Predictions of a model fitted to DFT for possibly hypothetical materials (not calculations).

BaGe(PO4)2 (C2/m), calculated at 300 K / ML-r²SCAN / isotopically pure lattice thermal conductivity: 3.3 W/(m K)
BaDy2SnO5 (P4/mbm) / ML-r²SCAN / static dielectric constant: 30.3
Cu2ZnSiS4 (I-42m), Nd on Zn's site / ML-r2SCAN with HSE06 band edges (remark: further charges may be stable; 4f levels left out) / transition level above valence band (+1/0): 2.16 eV
BeSi7P10 (P1), Si_i defect / ML-DD-RSH-CAM (remark: further charges may be stable) / transition level above valence band (+1/0): 1.23 eV
Al5O6(LaO3) (Cmc21), (110) surface, from the bulk band edges / ML-r²SCAN / ionization potential: 7.26 eV
Ni2S3 (I4/mmm), (1 0 7) facet / ML-r²SCAN / work function: 5.52 eV
Cu5GaO4 (P4/mmm), (201) surface / ML-r²SCAN / work function: 5.09 eV
CaIn2O4 (Pnma), (1 0 0) facet / ML-r²SCAN / ionization potential: 4.76 eV
PSn2 (Fm-3m), (211) surface / ML-LDA / work function: 4.44 eV
crystalline Cu3Pd on top of a-ZrO2, with 2 O/nm² at the interface / ML-r²SCAN (remark: a learned potential made the glass; this method failed a lab check) / effective work function: 5.11 eV
Pd7CuAs2 (I4/mmm) / ML-r²SCAN / shear modulus: 41.6 GPa
a-Ti0.5B0.5O1.07N0.46–Ge interface / ML-r2SCAN with hybrid band edges (remark: a learned potential made the glass; this method failed a lab check) / electron barrier: 1.47 eV
AuGaSe2 (I-42m), (1 0 5) facet, from the bulk band edges / ML-r2SCAN+rVV10 / ionization potential: 5.80 eV
H solute in Cu at 750 K / ML-r²SCAN / free energy of segregation to grain boundaries: -0.20 eV
glassy Sn0.49Zn0.33In0.18O1.58 / ML-r2SCAN+rVV10 (remark: a learned potential made the glass) / formation energy: -1.71 eV/atom
ZrTe2/WS2 monolayer contact / ML-r2SCAN+rVV10 with HSE06 band edges (remark: this method failed a lab check) / electron barrier: 1.19 eV